Estimated by a model fitted to DFT

ML-estimated hybrid DFT (HSE06) predicts that the (Ca_Hf + Ca_Hf) complex in monoclinic hafnium oxide has an E_b (Fermi level at the conduction band minimum, > 0 is attractive) of -0.78 eV.

ML-estimated hybrid DFT (HSE06) predicts that the (Br_N + Li_Ga) complex in hexagonal gallium nitride has an E_b (neutral pair from neutral constituents, > 0 is attractive) of 7.06 eV.

surrogate hybrid DFT (HSE06) gives the (As_Ga + S_O) complex in monoclinic gallium oxide an E_b (neutral pair from neutral constituents, > 0 is attractive) of 0.28 eV.

ML-estimated hybrid DFT (HSE06) predicts that the (C_O + Ga_O) complex in low quartz (silica) has an E_b (C_O²⁺ + Ga_O¹⁺ → (C_O-Ga_O)³⁺, > 0 is attractive) of 2.6 eV.

ML-estimated hybrid DFT (HSE06) gives Cl on C's site next to Cl on Si's site in 3C-SiC [F-43m] an E_b (Cl_C¹⁺ + Cl_Si¹⁺ → (Cl_C-Cl_Si)²⁺, > 0 is attractive) of 2.54 eV.

ML-predicted hybrid DFT (HSE06) predicts that Ta on Al's site next to interstitial H in alpha-Al2O3 [R-3c] has an E_b (Ta_Al⁰ + Hᵢ¹⁻ → (Ta_Al-Hᵢ)¹⁻, > 0 is attractive) of 1.45 eV.

ML-hybrid DFT (HSE06) gives As on the N site paired with a vanadium interstitial in beta-silicon nitride an E_b (Fermi level at the conduction band minimum, > 0 is attractive) of 0.85 eV.